To the reader: each result here is what a machine-learned model estimates the named functional would give, not a calculation or measurement. Some random noise has been added.

For reference, the ML-predicted r2SCAN segregation energy (negative when the best interface site is more stable than a site inside the semiconductor) for substitutional Zn where Y2In (relaxed from COD 1539401) meets SiGe(001) (remark: an idealized interface) is -1.61 eV.
ML-predicted HSE06 puts the pairing energy (isolated neutral defects minus neutral pair, positive if bound) for the nearest-neighbour configuration of an extra Na atom between lattice sites and one F atom in an interstitial position in cubic BN at 5.2 eV.
For C on the Si sublattice at the buried interface of PdGe (MnP type)-covered Si(001) (remark: an idealized interface), the dopant segregation energy at the ML-predicted r2SCAN level of theory is -0.5 eV.
Method: ML-predicted r2SCAN; property: interfacial work of separation; structure: a film of Cu(111) on rutile-type RuO2(100) with N at an areal density of 6.3 nm^-2 at the interface (remark: not checked against measurements); value: 1.3 J/m².
This section concerns an overlayer of Be(0001) on MgF2(101) (rutile structure) with Si at a coverage of 0.08 ML at the buried interface (remark: not checked against measurements), whose relaxed separation work (lower of the values for leaving the impurity on the film or on the substrate) in ML-predicted r2SCAN is 0.16 J/m².
[ML-predicted HSE06] The binding energy (neutral pair relative to its separate neutral parts, positive if bound) for the nearest-neighbour pair of one As atom in place of a host O atom and interstitial B in Ga2O3 is 1.7 eV.
Question: For the Mo3Ga/Si(001) interface with the As-on-Si substitution (remark: an idealized interface), what is the best-site segregation energy in ML-predicted r2SCAN? Answer: about -1.04 eV.
The short answer is that the ML-predicted r2SCAN interfacial work of separation (both surfaces relaxed, impurity retained by the one that binds it more strongly) for α-silicon nitride-type Si3N4(0001) coated with Rh(111), with 5.8e14 atoms/cm² of O at the boundary (remark: not checked against measurements) is about 1.2 J/m².
As for interstitial Nb directly beside one P atom in place of a host O atom in ZnO (P63mc), the pair dissociation energy (energy needed to split the neutral pair into isolated neutral defects) with ML-predicted HSE06 comes out at 2.7 eV.
